Surrogate-model predictions

At the surrogate r²SCAN+rVV10 level, I4/mmm WSi2(110) on Fm-3m Al(110) shows an ideal work of separation of 2.64 J/m².
According to surrogate r²SCAN+rVV10, Rh(110) covered by NbSb2(10-1) has an ideal work of separation of 3.38 J/m².
According to surrogate r²SCAN+rVV10, ZrGe(110) covered by HfRu(110) has an ideal work of separation of 3.06 J/m².
According to surrogate r²SCAN+rVV10, TlBr(110) covered by Bi2O2Te(103) has an ideal work of separation of 0.44 J/m².
According to surrogate r²SCAN+rVV10, Rb2P3(111) covered by Na(110) (remark: this method failed a lab check: work of separation) has an ideal work of separation of 0.32 J/m².
At the surrogate r²SCAN+rVV10 level, R-3m PtTe(0001) on P-3m1 MgBr2(0001) (remark: this method failed a lab check: work of separation) shows an ideal work of separation of 0.25 J/m².
At the surrogate r²SCAN+rVV10 level, Mo3Si(111) covered by YGe3(001) shows an ideal work of separation of 3.54 J/m².
At the surrogate r²SCAN+rVV10 level, P-6m2 ZrTe(10-11) on Fm-3m BaO(100) (remark: this method failed a lab check: work of separation) shows an ideal work of separation of 1.3 J/m².
At the surrogate r²SCAN+rVV10 level, NiAl(110) covered by Nb3Se4(10-10) shows an ideal work of separation of 1.43 J/m².
According to surrogate r²SCAN+rVV10, PtSn2(110) covered by Os(10-10) has an ideal work of separation of 3 J/m².
At the surrogate r²SCAN+rVV10 level, W5Si3(110) covered by SrHg(111) shows an ideal work of separation of 2.04 J/m².
At the surrogate r²SCAN+rVV10 level, SnSe(111) [Cmcm] covered by Ti(10-10) (remark: this method failed a lab check: work of separation) shows an ideal work of separation of 3.3 J/m².
At the surrogate r²SCAN+rVV10 level, Im-3m K(110) on R-3m Sr3V2O8(01-15) (remark: this method failed a lab check: work of separation) shows an ideal work of separation of 0.61 J/m².
According to surrogate r²SCAN+rVV10, the Al(001)/C49-structured ZrSi2(001) interface (remark: this method has passed no lab check, and failed one on pairs that react) has an ideal work of separation of 2.29 J/m².
At the surrogate r²SCAN+rVV10 level, ScAuSn(110) covered by SrO(100) shows an ideal work of separation of 1.05 J/m².
According to surrogate r²SCAN+rVV10, Cu3TaS4(100) covered by Rb2PtC2(10-10) has an ideal work of separation of 0.83 J/m².
At the surrogate r²SCAN+rVV10 level, Mo(110) covered by Ni3Sn4(20-1) shows an ideal work of separation of 3.44 J/m².
At the surrogate r²SCAN+rVV10 level, K2Te(110) covered by Nb5Se4(100) (remark: this method failed a lab check: work of separation) shows an ideal work of separation of 0.44 J/m².
At the surrogate r²SCAN+rVV10 level, Ta5Si3(110) covered by Nd(0001) shows an ideal work of separation of 3.18 J/m².
At the surrogate r²SCAN+rVV10 level, SnO(001) covered by Os(10-10) (remark: this method failed a lab check: work of separation) shows an ideal work of separation of 1.92 J/m².
At the surrogate r²SCAN+rVV10 level, Fd-3m YIr2(111) on P63/mmc NbSe2(0001) shows an ideal work of separation of 2.4 J/m².
At the surrogate r²SCAN+rVV10 level, Pnnm PtGe2(101) on I41/amd HfSiO4(100) (remark: this method failed a lab check: work of separation) shows an ideal work of separation of 0.79 J/m².
According to surrogate r²SCAN+rVV10, Pm-3n Mo3Ge(110) on Pbcn V2C(010) has an ideal work of separation of 5.48 J/m².
At the surrogate r²SCAN+rVV10 level, the Nb(110)/rock salt-structured VC(110) interface (remark: this method has passed no lab check, and failed one on pairs that react) shows an ideal work of separation of 5.35 J/m².
At the surrogate r²SCAN+rVV10 level, ZnO(10-10) covered by TcP3(100) shows an ideal work of separation of 1.47 J/m².
At the surrogate r²SCAN+rVV10 level, P63/mmc MoTe2(0001) on P63/mmc K3Sb(0001) shows an ideal work of separation of 0.34 J/m².
At the surrogate r²SCAN+rVV10 level, V5Si3(101) covered by Nb6C5(11-1) shows an ideal work of separation of 4.66 J/m².
According to surrogate r²SCAN+rVV10, GaAs(110) covered by Pd3B(010) (remark: this method failed a lab check: work of separation) has an ideal work of separation of 1.73 J/m².
At the surrogate r²SCAN+rVV10 level, P-3m1 HfTe2(0001) on P42/mnm RuO2(110) shows an ideal work of separation of 0.45 J/m².
According to surrogate r²SCAN+rVV10, P213 PtAl(111) on I4/mmm WSi2(110) has an ideal work of separation of 3.44 J/m².
According to surrogate r²SCAN+rVV10, BAs(110) covered by In(110) (remark: this method failed a lab check: work of separation) has an ideal work of separation of 1.18 J/m².
According to surrogate r²SCAN+rVV10, MgTa2O6(100) covered by AcOCl(001) has an ideal work of separation of 0.62 J/m².